Properties predicted by machine learning for possibly hypothetical materials.

At the ML-r²SCAN level, MgPd₂Ga₂ [P4/mbm] shows a luminous transmittance T_lum for a 10 nm thin film of 21 %.
According to ML-r²SCAN+U, SrFeO6 [P-1] has a bulk modulus −V(∂P/∂V) of 40 GPa.
According to ML-r²SCAN + SOC, PaHN₂ [R3m] has a bandgap (r2SCAN, SOC included) of 1.5 eV.
According to ML-r²SCAN+rVV10 and r²SCAN, CaAl₂Te₄ [Cccm] has a polaron binding energy for electrons of 19 meV.